Machine-learning estimates, not calculations

ML-predicted r²SCAN+rVV10 predicts that rhombohedral NaRhO2(10-14) on cubic HfPdSn(100) has an interface separation energy of 1.9 J m⁻².
ML-predicted r²SCAN+rVV10 predicts that body-centered cubic Li(100) on tetragonal Ti5Si4(101) has an interface separation energy of 2.1 J m⁻².
ML-predicted r²SCAN+rVV10 gives InSe(0001) [P-6m2] on tetragonal Sr4As2O(001) an interface separation energy of 0.4 J m⁻².
ML-predicted r²SCAN+rVV10 predicts that L12 ThRh3(111) on hexagonal LaZn5(11-21) has an interface separation energy of 3.2 J m⁻².
ML-predicted r²SCAN+rVV10 gives Pm-3m ZrRu(100) on Pnma ScAlO3(100) (remark: this method failed a lab check: work of separation) an interface separation energy of 2.4 J m⁻².
ML-predicted r²SCAN+rVV10 gives Rh(001) bonded to YPO4(100) (remark: this method failed a lab check: a work of adhesion's change between two substrates) a work of interfacial separation per unit area of 1 J m⁻².
ML-predicted r²SCAN+rVV10 gives hexagonal Cd(0001) on tetragonal CuAlSe2(110) (remark: this method failed a lab check: work of separation) an interface separation energy of 0.5 J m⁻².
ML-predicted r²SCAN+rVV10 gives P63/mmc Pm(0001) on Pnma LaCrO3(100) (remark: this method failed a lab check: work of separation) an interface separation energy of 2.4 J m⁻².
ML-predicted r²SCAN+rVV10 gives cubic V3Si(110) on cubic CeO2(110) (remark: this method failed a lab check: work of separation) an interface separation energy of 3.5 J m⁻².
ML-predicted r²SCAN+rVV10 predicts that R-3m LaCuO2(11-20) on P42/mnm GeO2(100) has an interface separation energy of 0.6 J m⁻².
ML-predicted r²SCAN+rVV10 gives P63/mmc MnSb(10-10) on Pm-3m HoRh(110) an interface separation energy of 2.1 J m⁻².
ML-predicted r²SCAN+rVV10 predicts that Fm-3m RbI(110) on Ibam Ba2ZnSb2(010) has an interface separation energy of 0.4 J m⁻².
ML-predicted r²SCAN+rVV10 predicts that hexagonal Zr(0001) on tetragonal NbP(001) has an interface separation energy of 4.3 J m⁻².
ML-predicted r²SCAN+rVV10 gives tetragonal CuInSe2(110) on orthorhombic Si2CN4(100) an interface separation energy of 0.6 J m⁻².
ML-predicted r²SCAN+rVV10 predicts that monoclinic HfSe3(101) on orthorhombic Rb2Se3(010) has an interface separation energy of 0.3 J m⁻².
ML-predicted r²SCAN+rVV10 gives tetragonal Mn2Au(103) on orthorhombic Na3AgO2(011) (remark: this method failed a lab check: work of separation) an interface separation energy of 1.6 J m⁻².
ML-predicted r²SCAN+rVV10 gives cubic LuPd(110) on trigonal La2O3(0001) (remark: this method failed a lab check: work of separation) an interface separation energy of 1.7 J m⁻².
ML-predicted r²SCAN+rVV10 predicts that orthorhombic Ni2Si(001) on tetragonal Mo3B2(201) has an interface separation energy of 4.7 J m⁻².
ML-predicted r²SCAN+rVV10 predicts that cubic CsCl(100) on tetragonal Cu2CdSnS4(001) has an interface separation energy of 0.4 J m⁻².
ML-predicted r²SCAN+rVV10 predicts that hexagonal ZrB2(10-11) on orthorhombic Pd3S(110) has an interface separation energy of 3.6 J m⁻².
ML-predicted r²SCAN+rVV10 gives P63/mmc Zn(0001) on F-43m AlSb(110) (remark: this method failed a lab check: work of separation) an interface separation energy of 0.8 J m⁻².
ML-predicted r²SCAN+rVV10 gives cubic HfN(100) on hexagonal Sr(10-11) an interface separation energy of 1 J m⁻².
ML-predicted r²SCAN+rVV10 predicts that tetragonal CuMnAs(001) on TaN(10-11) [P-62m] has an interface separation energy of 2.7 J m⁻².
ML-predicted r²SCAN+rVV10 predicts that monoclinic TaAs2(10-1) on tetragonal Hf2Si(101) has an interface separation energy of 2.5 J m⁻².